At the ML model of the study of adsorption in HSE06+D4 (starting from r2SCAN's structures) level, the (100) surface of CdSe2 (space group Pa-3) shows a CO adsorption energy (HSE06+D4) of -0.3 eV. At the ML-BEEF-vdW, on RPBE's structures level, the (100) face of Sc$_4$Te$_5$ (space group No. 12) shows a BEEF-vdW oxygen adsorption energy E$_{ads}$ of -1.3 eV.